Surrogate-model predictions

surrogate r2SCAN+rVV10 gives Ti$_3$SiC$_2$(0001) with a LaCuO$_3$(11$\bar{2}$0) overlayer an ideal work of separation of 7.57 J m⁻².